Rough figures, taken from calculations and perturbed at random

According to approximate HSE06 hybrid DFT, a Be interstitial defect next to a Zn substitutional on Ga in hexagonal GaN has a pairing energy for Zn$_\text{Ga}^{-1}$ + Be$_\text{i}^{+2}$ ⇌ (Zn$_\text{Ga}$–Be$_\text{i}$)$^{+1}$ (isolated defects minus complex) of 1.19 eV.
According to approximate HSE06 hybrid DFT, a Sn substitutional on Hf next to a Ba substitutional on Hf in monoclinic HfO$_{2}$ (P2$_{1}$/c) (remark: some electrons of Ba_Hf–Sn_Hf(-4) may be the host's own; the host may rearrange around Ba_Hf–Sn_Hf(-4)) has a pairing energy for Fermi energy at the conduction band edge (isolated defects minus complex) of -0.5 eV.